Machine-learning estimates, not calculations

fluorite-structured cobalt disilicide (111)/indium(101) interface; ML-estimated r²SCAN+rVV10 (remark: this method has passed no lab check, and failed one on pairs that react); work of separation 1.83 J/m²
TbZn(111)/calcium carbonate (0001) interface; ML-estimated r²SCAN+rVV10 (remark: this method failed a lab check: work of separation); work of separation 1.45 J/m²
Cmcm YGe(010) on Pnma ThSe2(101); ML-estimated r²SCAN+rVV10 (remark: this method failed a lab check: work of separation); work of separation 1.16 J/m²
titanium silicon carbide (10-12)/TaNi2(001) interface; ML-estimated r²SCAN+rVV10; work of separation 4.38 J/m²
Pt3Sn(111) on BaO(001) (rock salt structure); ML-estimated r²SCAN+rVV10 (remark: this method failed a lab check: a work of adhesion's change between two substrates); work of separation 1.02 J/m²
P42/mnm RuO2(100) on Pm-3m CoGa(111); ML-estimated r²SCAN+rVV10; work of separation 2.78 J/m²
P63/mmc Hf(10-11) on P63/mmc MoS2(0001); ML-estimated r²SCAN+rVV10 (remark: this method failed a lab check: work of separation); work of separation 2.64 J/m²
lithium oxide (111)/zirconium disulfide (0001) interface; ML-estimated r²SCAN+rVV10; work of separation 0.38 J/m²
calcium(100)/neodymium monoselenide (100) interface; ML-estimated r²SCAN+rVV10; work of separation 0.78 J/m²
vanadium(110)/lithium phosphide (0001) interface; ML-estimated r²SCAN+rVV10 (remark: this method failed a lab check: work of separation); work of separation 1.42 J/m²
P42/mnm SnO2(110) on I4/m Ga2Te5(100); ML-estimated r²SCAN+rVV10; work of separation 0.52 J/m²
zirconium monosulfide (001)/fcc cobalt(100) interface; ML-estimated r²SCAN+rVV10; work of separation 2.33 J/m²